Estimates, from a fitted model

Each compound, then its ML-estimated total thermal conductivity [W m⁻¹ K⁻¹]
Mg3PrAs3: 3.1
Sm3FeS3O3: 2.2
Cs2Se: 0.78
Y0.9Er0.1NiIn5: 45
Zn6Mg6Si3Ge3As16: 2.4
Ag8Ge0.92Sb0.08S6: 0.27
InSb0.71P0.29 [F-43m]: 5.6
BiZrTe: 9